## film of Ag (001) on MgTiO3 (0001)
ML-r2SCAN+rVV10 with HSE06 band edges results
n-type Schottky barrier: 2.10 eV

## BiYAl2Se6 (110) in C2/c, from the bulk band edges
ML-HSE06 results
VBM depth below vacuum: 6.43 eV

## BaGe2NbN5 in P2_1/c, Nb on the Ba site (Nb_Ba), in the growth limit that most favours this defect
ML-r2SCAN with HSE06 band edges results
remark: further charges may be stable
defect formation energy E^f for a mid-gap Fermi level: 2.79 eV

## a-SnO2-SiO2 (33 mol% SiO2, balance SnO2)
ML-r2SCAN results
remark: a learned potential made the glass
static relative permittivity ε_r: 10.4